# Estimates from a network trained on simulations for possibly hypothetical materials (not first-principles results)

CaV2Se6 (C2/c) | ML-r²SCAN shifted to the HSE06 gap | direct absorption at 589 nm 23.7 per μm
Mg2HfSnO6 (R3) | ML-r²SCAN+U shifted to the HSE06 gap | direct absorption at 589 nm 0.0 per μm
Cs2KScBr6 (P2_1/c) | ML-r²SCAN+rVV10 shifted to the HSE06 gap | direct absorption at 589 nm 0.0 per μm
Mn2SnI2O2 (P-1) | ML-r²SCAN+rVV10 shifted to the HSE06 gap | direct absorption at 589 nm 0.0 per μm
HgTcF6 (C2/m) | ML-r²SCAN+rVV10 shifted to the HSE06 gap | direct absorption at 589 nm 0.0 per μm
AgNiAlF6 (P-31c) | ML-r²SCAN+U shifted to the HSE06 gap | direct absorption at 589 nm 0.0 per μm
Ho4Fe7S16 (R32) | ML-r²SCAN shifted to the HSE06 gap | direct absorption at 589 nm 15.4 per μm
BaCa2Al2As4 (C2/m) | ML-r²SCAN+rVV10 shifted to the HSE06 gap | direct absorption at 589 nm 7.6 per μm
C7H12ClTbO (P-1) | ML-r²SCAN+rVV10 shifted to the HSE06 gap | direct absorption at 589 nm 0.0 per μm
ordered CaTe0.5S0.5 (P4/mmm) | ML-r²SCAN+rVV10 shifted to the HSE06 gap | direct absorption at 589 nm 0.0 per μm
CsAs4O6Cl (P6/mmm) | ML-r²SCAN+rVV10 shifted to the HSE06 gap | direct absorption at 589 nm 0.0 per μm
Rb3SnF7 (P4/mbm) | ML-r²SCAN shifted to the HSE06 gap | direct absorption at 589 nm 0.0 per μm
Ta2Co3Cu6SbO18 (I4/m) | ML-r²SCAN+U shifted to the HSE06 gap | direct absorption at 589 nm 0.0 per μm
CsUF6 (Fm-3m) | ML-r²SCAN+U shifted to the HSE06 gap | direct absorption at 589 nm 0.0 per μm
Sr3Ca3Sb2P2 (P-62m) | ML-r²SCAN+rVV10 shifted to the HSE06 gap | direct absorption at 589 nm 6.3 per μm
AmFeSbO6 (P-31c) | ML-r²SCAN+U shifted to the HSE06 gap | direct absorption at 589 nm 1.9 per μm
AuHf7O16 (P1) | ML-r²SCAN shifted to the HSE06 gap | direct absorption at 589 nm 0.5 per μm
FrCdAuSe2 (Cmme) | ML-r²SCAN+rVV10 shifted to the HSE06 gap | direct absorption at 589 nm 0.0 per μm
AgMgF6 (P-31c) | ML-r²SCAN shifted to the HSE06 gap | direct absorption at 589 nm 0.2 per μm
La2MoO5 (I4/m) | ML-r²SCAN+U shifted to the HSE06 gap | direct absorption at 589 nm 1.2 per μm
SrSn2O5 (P-1) | ML-r²SCAN shifted to the HSE06 gap | direct absorption at 589 nm 0.0 per μm
K4Li6Te5S15 (P4_2/mmc) | ML-r²SCAN+rVV10 shifted to the HSE06 gap | direct absorption at 589 nm 0.1 per μm
Li4GeS4 (P4/nmm) | ML-r²SCAN+rVV10 shifted to the HSE06 gap | direct absorption at 589 nm 0.0 per μm
Ag2SrTa2O7 (I4/mmm) | ML-r²SCAN shifted to the HSE06 gap | direct absorption at 589 nm 0.0 per μm